# Machine-learning estimates for materials that may not exist (not calculations)

1. Mg4ZrRh5 (P4/mmm): ML-r2SCAN meta-GGA bulk modulus divided by modulus of rigidity 2.07